Machine-learning estimates, not calculations

formula & case & theory & binding energy E$_b$ (Fermi level in the middle of the gap, > 0 is attractive) [eV] \\
\hline
hexagonal boron nitride & complex of an As atom occupying a B lattice site and an Y atom occupying a B lattice site & ML-predicted HSE06 & 0.46 \\